Calculated results with some random noise added

[approximate HSE06] monoclinic HfO2, Si_Hf substitutional defect next to a single Ca atom replacing Hf (remark: some electrons of Ca_Hf–Si_Hf(-3) may be the host's own): -2/-3 level relative to the VBM = 4.84 eV
[approximate HSE06] wurtzite GaN, C at a site normally held by Ga as a nearest neighbour of F substituting for N: binding energy with pair and constituents neutral = 1.94 eV